These calculated values have been blurred a little, so none is exact.

Note that the approximate HSE06 migration barrier (in all three dimensions) for interstitial As diffusion in ZnTe (F-43m, #216, zinc-blende, q = -1) is about 0.54 eV.
Based on approximate HSE06, the migration barrier (along [0 0 1]) for interstitial Zr diffusion in SnO2 (P42/mnm, #136, rutile, q = +4) is estimated at about 1.5 eV.
For a system consisting of interstitial Cl diffusion in TiO2 (P42/mnm, #136, rutile, q = -1) (remark: r2SCAN's barrier changed by +0.42 eV from the smaller supercell to the larger, so it may not be converged in the cell's size; In r2SCAN another form that isn't compact lies up to 0.5 eV below the one that the barrier counts from), the approximate r2SCAN migration barrier (in all three dimensions) is 1.6 eV.
In this work, the migration barrier (in all three dimensions) for interstitial As diffusion in C (Fd-3m, #227, diamond-cubic, q = +1, unpaired electrons: 2) (remark: If the spin changes on the way, to 0 unpaired electrons, the barrier in r2SCAN could be as low as 7.98 eV; If the spin changes on the way, to 0 unpaired electrons, the barrier in HSE06 could be as low as 7.86 eV) at the approximate r2SCAN level is 8.17 eV.
Density functional theory with approximate r2SCAN puts the migration barrier (within the (0 0 1) plane) for Y migration by the vacancy mechanism in AlN (P63mc, wurtzite, on Al's site, paired with a vacancy of Al, charge -3) at about 2.9 eV.
For Sn migration by the interstitial mechanism in LaAlO3 (R-3c, rhombohedral, charge +4) (remark: In r2SCAN a form with the displaced host atom further from the guest, or the host further rearranged, lies up to 0.5 eV below the lowest compact form), the migration barrier (in all three dimensions) expected from approximate r2SCAN is about 2.82 eV.
The table lists the approximate HSE06 migration barrier (in all three dimensions) for interstitial Co diffusion in Y3Al5O12 (Ia-3d, #230, garnet, q = +3, unpaired electrons: 4) as about 1.4 eV.
With the approximate r2SCAN functional, the migration barrier (in all three dimensions) for interstitial Cr diffusion in ZnS (F-43m, #216, zinc-blende, q = +1, unpaired electrons: 5) works out to about 0.58 eV.
Method: approximate HSE06; property: migration barrier (in all three dimensions); structure: Ar migration by the interstitial mechanism in In2O3 (Ia-3, bixbyite, charge 0); value: 2.51 eV.
